# A fitted model's guesses for real and hypothetical materials

monoclinic Al6As4O15 (C2/c), at a temperature of 300 K | ML-r2SCAN | κ_lat without phonon-isotope scattering: 10.1 W m-1 K-1
trigonal bismuth telluride (Bi2Te3) (P321), at a temperature of 300 K | ML-r²SCAN+rVV10 | κ_lat without phonon-isotope scattering: 1.20 W m-1 K-1